# Predictions of a model fitted to DFT for real and hypothetical materials

Calculations on CsAu (P-1) with ML-r²SCAN yield a bulk elastic modulus of 11 GPa.